Predictions of a model fitted to DFT for materials that may not exist (not calculations).

ML-r²SCAN gives H7ScSr2 [P21/c] an Eg (r2SCAN, no SOC) of 2.95 eV.

ML-r²SCAN gives BH5N5O4 [P21/c] an Eg (r2SCAN, no SOC) of 2.46 eV.

ML-r²SCAN gives samarium digermanate [P43212] (remark: 4f levels left out) an Eg (r2SCAN, no SOC) of 4.58 eV.

ML-r²SCAN predicts that Sr3Nb2O8 [R-3m] has an Eg (r2SCAN, no SOC) of 4.91 eV.

ML-r²SCAN gives Ag2Cl6CsSb [R3] an Eg (r2SCAN, no SOC) of 2.92 eV.

ML-r²SCAN predicts that Gd2La4O9 [P1] has an Eg (r2SCAN, no SOC) of 3.96 eV.

ML-r²SCAN predicts that Li2O5W2 [P21/c] has an Eg (r2SCAN, no SOC) of 1.04 eV.

ML-r²SCAN predicts that HgSe4Zn3 [P-43m] has an Eg (r2SCAN, no SOC) of 1.08 eV.

ML-r²SCAN predicts that AgYSnS4 [Imma] has an Eg (r2SCAN, no SOC) of 0.42 eV.

ML-r²SCAN predicts that C13H12N4O7 [P-1] has an Eg (r2SCAN, no SOC) of 2.08 eV.

ML-r²SCAN predicts that CaS3W [C2/m] has an Eg (r2SCAN, no SOC) of 0.60 eV.

ML-r²SCAN predicts that LiLa3SiO7 [P63] has an Eg (r2SCAN, no SOC) of 4.64 eV.